A fitted model's guesses for real and hypothetical materials (not calculations):

formula  space group  method  result
orthorhombic YCaAuAl  Amm2, #38  ML-r2SCAN  plasmonic quality −ε1/ε2 at 633 nm 0.53
cubic Ti₂SiGe  Pm-3m, #221  ML-r2SCAN  unscreened plasma energy of free electrons 4.25 eV
orthorhombic CH₂ClBr  Pna2₁, #33  ML-r²SCAN+rVV10  electron mass (along c) 2.31 m_e
tetragonal La₅Ga₂Sb  I4/mcm, #140  ML-r2SCAN  resistivity times mean free path 36.5 ×10⁻¹⁶ Ω m²